Estimates for ideal, clean interfaces

orthorhombic LaScO3(100) covered by orthorhombic perovskite SrRuO3(100) by ML-r²SCAN+rVV10 (remark: this method failed a lab check: work of separation) => interfacial work of separation 3.3 J/m2
cubic ZnAl2O4(110) covered by cubic AlAs(110) by ML-r²SCAN+rVV10 => interfacial work of separation 1.69 J/m2
L12 ThRh3(100) covered by rock-salt ThGe(100) by ML-r²SCAN+rVV10 => interfacial work of separation 5.28 J/m2
orthorhombic Pd3Te2(110) covered by hexagonal Tm(0001) by ML-r²SCAN+rVV10 => interfacial work of separation 3.51 J/m2
orthorhombic Cu2SnTe3(121) covered by CuAu-I-type MnPt(101) by ML-r²SCAN+rVV10 => interfacial work of separation 1.66 J/m2
tetragonal Ba2OTe(001) covered by monoclinic Lu2WO6(101) by ML-r²SCAN+rVV10 => interfacial work of separation 0.95 J/m2
rhombohedral As(0001) covered by cubic AuZn(110) by ML-r²SCAN+rVV10 => interfacial work of separation 0.82 J/m2
V(110)/C-terminated Ti3AlC(001) (antiperovskite structure) by ML-r²SCAN+rVV10 (remark: this method has passed no lab check, and failed one on pairs that react) => interfacial work of separation 4.32 J/m2
tetragonal SrTiN2(001) covered by delafossite PtCoO2(0001) by ML-r²SCAN+rVV10 (remark: this method failed a lab check: work of separation) => interfacial work of separation 2.51 J/m2
rhombohedral ZnPdF6(0001) covered by tetragonal CuAl2(101) by ML-r²SCAN+rVV10 (remark: this method failed a lab check: work of separation) => interfacial work of separation 5.18 J/m2
monoclinic TiO(201) covered by cubic ScSe(100) by ML-r²SCAN+rVV10 => interfacial work of separation 1.31 J/m2
C2/m Ni3Sn4(100) on P63/m Si3N4(10-10) by ML-r²SCAN+rVV10 (remark: this method failed a lab check: work of separation) => interfacial work of separation 2.25 J/m2
Sr(001)/SnO2-terminated BaSnO3(001) (cubic perovskite structure) by ML-r²SCAN+rVV10 (remark: this method failed a lab check: a work of adhesion's change between two substrates) => interfacial work of separation 2.66 J/m2
tetragonal BaHI(001) covered by trigonal BaMg2Sb2(10-11) by ML-r²SCAN+rVV10 => interfacial work of separation 0.27 J/m2
P-31m Ta2N(0001) on Fd-3m PrPt2(111) by ML-r²SCAN+rVV10 => interfacial work of separation 3.96 J/m2
tetragonal YSi2(001) covered by face-centered cubic Pt(100) by ML-r²SCAN+rVV10 => interfacial work of separation 5.9 J/m2
tetragonal Dy2O2Te(101) covered by hexagonal ZnS(10-10) by ML-r²SCAN+rVV10 => interfacial work of separation 0.92 J/m2
orthorhombic Bi2MoO6(100) covered by cubic GaAs(100) by ML-r²SCAN+rVV10 => interfacial work of separation 0.9 J/m2
monoclinic ZrTe3(001) covered by NaCl-type TbAs(100) by ML-r²SCAN+rVV10 => interfacial work of separation 0.57 J/m2
orthorhombic Nb3B4(001) covered by monoclinic NbSb2(001) by ML-r²SCAN+rVV10 => interfacial work of separation 4.01 J/m2
tetragonal WSi2(101) covered by rhombohedral PdCoO2(01-12) by ML-r²SCAN+rVV10 => interfacial work of separation 2.52 J/m2
Pbam Y4C5(010) on Fm-3m Na2Te(110) by ML-r²SCAN+rVV10 (remark: this method failed a lab check: work of separation) => interfacial work of separation 0.81 J/m2
Re(0001)/Mo2N(100) (anti-anatase structure) by ML-r²SCAN+rVV10 (remark: this method has passed no lab check, and failed one on pairs that react) => interfacial work of separation 4.09 J/m2
Sr(111)/TaN(110) (rock salt structure) by ML-r²SCAN+rVV10 (remark: this method has passed no lab check, and failed one on pairs that react) => interfacial work of separation 2.54 J/m2